Neural-network predictions for known or invented materials.

[ML-r²SCAN] Ni5Pt2Cu (space group I4/mmm): wavelength of the reflectance dip = 501 nm
[ML-r²SCAN] Sc10Zn3Ni6Pt5Au2 (space group P2/m): wavelength of the reflectance dip = 475 nm
[ML-r²SCAN] La3Au4Ge2Fe2 (space group Immm): wavelength of the reflectance dip = 518 nm
[ML-r²SCAN] Mg4GaC2Sb (space group P-6m2): wavelength of the reflectance dip = 472 nm
[ML-r²SCAN] Ba2WRuZn6 (space group R-3m): wavelength of the reflectance dip = 549 nm
[ML-r²SCAN+rVV10] Y4NiTe3 (space group Cmmm): wavelength of the reflectance dip = 579 nm
[ML-r²SCAN] Sr2MgRh4Si3 (space group P-4m2): wavelength of the reflectance dip = 541 nm
[ML-r²SCAN] SrCa2Al9 (space group R-3m): wavelength of the reflectance dip = 508 nm
[ML-r²SCAN] Sr2MgPd4Al3 (space group P-4m2): wavelength of the reflectance dip = 436 nm
[ML-r²SCAN+rVV10] GaRhGe (space group P4/nmm): wavelength of the reflectance dip = 552 nm
[ML-r²SCAN+rVV10] Ag3HgGaTe4 (space group P-43m): wavelength of the reflectance dip = 515 nm
[ML-r²SCAN] SrRhSb2 (space group P4/nmm): wavelength of the reflectance dip = 425 nm